Machine-learned estimates follow: all values approximate what the named method would give, and none is a calculation or measurement. Some random noise has been added.

As for the Pt(001)-on-orthorhombic perovskite-type NaTaO3(120) interface carrying Si at 0.55 monolayer coverage (remark: not checked against measurements), the relaxed work of separation (cost per unit area of detaching the film, with the impurity on the more favourable face) with ML-r2SCAN comes out at about 1.3 J/m².
For the relaxed separation energy per unit area of Ti-ended Ti2AlN(0001) (211 MAX structure) coated with Bi(0001), with Cl at a dose of 2.5e14 cm^-2 at the boundary (remark: this method has passed no lab check, and failed one on pairs that react), ML-r2SCAN+rVV10 yields 1.5 J/m².
What does ML-r2SCAN give for the segregation energy (energy change on moving the dopant from inside the semiconductor to its most stable interface site) of interstitial Zn where Au (fcc) meets SiGe(001) (remark: an idealized interface)? about -2.9 eV.
The separation energy per unit area (after relaxation, impurity kept on the side that minimizes the energy) that ML-r2SCAN+rVV10 assigns to Sb(0001) bonded to B-ended HfB2(0001) (aluminium diboride structure) with an amount of Al equivalent to 1.86 ML in between (remark: this method has passed no lab check, and failed one on pairs that react) is 1.4 J/m2.
With ML-r2SCAN, the relaxed adhesion energy (work per area to split the interface, minimized over which surface keeps the impurity) for CoSi(110) (FeSi structure) covered first with H at an areal density of 4.9 nm^-2 and then with Cd(0001) (remark: not checked against measurements) is 0.8 J/m².
The pair dissociation energy (energy needed to split the neutral pair into isolated neutral defects) obtained with ML-HSE06 for the nearest-neighbour configuration of an extra Cu atom between lattice sites and the Ba_Al substitutional defect in Al2O3 (C2/m) is 5.7 eV.
ML-r2SCAN relaxed interfacial work of separation for Sn(100) deposited over an amount of S equivalent to 0.58 ML on TaC(001) (rock salt structure) (remark: not checked against measurements): about 0.5 J/m².
In the case of a single Pt interstitial where TiNi2Ga (relaxed from COD 1522461) meets Si(111) (remark: an idealized interface), the dopant segregation energy (best interface site relative to the semiconductor interior, negative if the interface is preferred) from ML-r2SCAN is about -1.2 eV.
Within ML-r2SCAN, the interface segregation energy (referenced to the dopant inside the semiconductor, negative if the best interface site attracts it) for B substituting for Si at the interface of Si(111) with an overlayer of Ti5Sn3 (remark: an idealized interface) comes to -1.23 eV.
The ML-HSE06 value of the defect binding energy (pair and separate parts all uncharged, positive means bound) for the Li interstitial paired with one Au atom in place of a host Si atom at nearest-neighbour distance in Si is 1.2 eV.
With the ML-r2SCAN+rVV10 functional, the relaxed film-substrate work of separation for β-YF3-type YF3(010) coated with Pt(111), with 1.2e15 O atoms per square centimetre at the boundary (remark: this method failed a lab check: a work of adhesion's change between two substrates) works out to 0.43 J/m².
ML-r2SCAN predicts the relaxed separation work for an overlayer of Au(001) on rhombohedral MoB2-type MoB2(10-14) with N impurities at 2.9e14 cm⁻² at the buried interface (remark: not checked against measurements) to be 1.34 J/m2.
Property: neutral-state binding energy; system: an extra Zn atom between lattice sites paired with a single Zn interstitial at nearest-neighbour distance in Si; ML-HSE06 value: 0.79 eV.
For a substitutional S atom at the interface between NbGe2 and Si(001) (remark: an idealized interface), we find the ML-r2SCAN dopant segregation energy (positive if the dopant prefers the semiconductor interior to every interface site) to be -2.6 eV.
Note that the ML-r2SCAN interface segregation energy (referenced to the dopant inside the semiconductor, negative if the best interface site attracts it) for an interstitial Ta atom at the junction of Nb and Ge(111) (remark: an idealized interface) is -4.1 eV.
